We used a machine-learned model to estimate what the named method would give for every value below; these are not calculations or measurements. Some random noise has been added.

Going by ML-predicted r2SCAN, the relaxed adhesion energy (work per area to split the interface, minimized over which surface keeps the impurity) for rhombohedral MoB2-type MoB2(10-14) coated with AgMg(110), with a sheet density of 8.6e14 H atoms per cm² at the boundary (remark: not checked against measurements) should be about 0.9 J/m².
With the ML-predicted r2SCAN+rVV10 functional, the relaxed work of separation (cost per unit area of detaching the film, with the impurity on the more favourable face) for an overlayer of Ni(111) on N-ended ε-TaN-type TaN(11-21) with C at an areal density of 14.3 nm^-2 at the buried interface (remark: this method has passed no lab check, and failed one on pairs that react) works out to 2.15 J/m2.
In the ML-predicted r2SCAN+rVV10 description of Re(0001)/anti-anatase-type Mo2N(001) with 3/4 ML of Cl between film and substrate (remark: this method has passed no lab check, and failed one on pairs that react), the relaxed separation energy per unit area is 2.2 J/m2.
In this work, the work of separation (relaxed, with the impurity staying on whichever surface gives the lower energy) for an interface holding 1.67 ML of Mg between Hf(0001) and CoSi(001) (FeSi structure) (remark: not checked against measurements) at the ML-predicted r2SCAN level is 2.3 J/m2.
ML-predicted r2SCAN predicts the work of separation (relaxed, with the impurity staying on whichever surface gives the lower energy) for the Cr(110)/Ta2C(01-12) (anti-CdI2 structure) interface after the addition of 5.9e14 atoms/cm² of B (remark: not checked against measurements) to be 5.1 J/m2.
The value we adopt for the ML-predicted r2SCAN+rVV10 work of separation (relaxed separated slabs minus the joined interface, per unit area, with the impurity on its preferred side) of Ca(001) deposited over a sheet density of 2.4e14 O atoms per cm² on aluminium diboride-type ScB2(10-11) (remark: this method has passed no lab check, and failed one on pairs that react) is 1.58 J/m2.
Estimated interfacial work of separation (both surfaces relaxed, impurity retained by the one that binds it more strongly) for the Nb(110)/anti-CdI2-type Ta2C(01-11) stack with C at 12.6 atoms per nm² between the layers (remark: not checked against measurements) (ML-predicted r2SCAN): about 3.4 J/m².
[ML-predicted r2SCAN] The work of adhesion (energy per area to part the interface into relaxed surfaces, leaving the impurity where the energy is lower) for Au(111) bonded to Ta2Si(112) (CuAl2 structure) with 9.1 C atoms per square nanometre in between (remark: not checked against measurements) is about 1.2 J/m2.
The ML-predicted r2SCAN functional places the work of separation after relaxation for an interface holding N at a dose of 6.7e14 cm^-2 between Ba(110) and LaB6(111) (calcium hexaboride structure) (remark: not checked against measurements) at 1.9 J/m2.
The ML-predicted r2SCAN+rVV10 value of the relaxed work of separation (cost per unit area of detaching the film, with the impurity on the more favourable face) for W(110) on Hf-ended HfB2(0001) (aluminium diboride structure) with an amount of F equivalent to 0.25 ML between them (remark: this method has passed no lab check, and failed one on pairs that react) is 2.7 J/m2.
In the case of the Mo(110)-on-Ga2O3(100) (β-gallia structure) interface carrying 2.8e14 Cl atoms per square centimetre (remark: this method failed a lab check: a work of adhesion's change between two substrates), the relaxed work of separation from ML-predicted r2SCAN+rVV10 is 0.4 J/m2.
Our ML-predicted r2SCAN estimate of the relaxed separation energy per unit area for Ca(001)/aluminium diboride-type ScB2(10-11) with 2.4e14 H atoms per square centimetre between film and substrate (remark: not checked against measurements) is about 1.4 J/m².
